* Ag<sub>2</sub>ZnSiS<sub>4</sub> in Pmn2<sub>1</sub>, Li<sub>Zn</sub> center: ML-HSE06 hybrid DFT (remark: further charges may be stable) transition level below conduction band (0/-1) 2.3 eV
* B<sub>7</sub>AlP<sub>8</sub> in F-43m, Be<sub>B</sub> center: ML-HSE06 hybrid DFT (remark: further charges may be stable) transition level below conduction band (0/-1) 1.7 eV
* Mg<sub>7</sub>Be<sub>8</sub>InS<sub>16</sub> in P1, V<sub>In</sub> center: ML-r²SCAN+rVV10 with HSE06 band edges (remark: further charges may be stable) transition level below conduction band (0/-1) 1.3 eV
* SrAl2O(BO3)2 in R-3c, Al on Sr's site: ML-r²SCAN with HSE06 band edges (remark: further charges may be stable) transition level below conduction band (0/-1) 1.2 eV
* La<sub>3</sub>CuSiSe<sub>7</sub> in P6<sub>3</sub>, Al<sub>Si</sub> center: ML-HSE06 hybrid DFT (remark: further charges may be stable) transition level below conduction band (0/-1) 2.2 eV
* α-ZrW<sub>2</sub>O<sub>8</sub>, H<sub>i</sub> center: ML-HSE06 hybrid DFT (remark: further charges may be stable) transition level below conduction band (0/-1) 0.7 eV
* La2CuZn2P3 in P63/mmc, Cu vacancy: ML-DD-RSH-CAM (remark: further charges may be stable) transition level below conduction band (0/-1) 0.5 eV
* Cu<sub>3</sub>TaTe<sub>4</sub> in P-43m, H<sub>i</sub> center: ML-HSE06 hybrid DFT (remark: further charges may be stable) transition level below conduction band (0/-1) 0.9 eV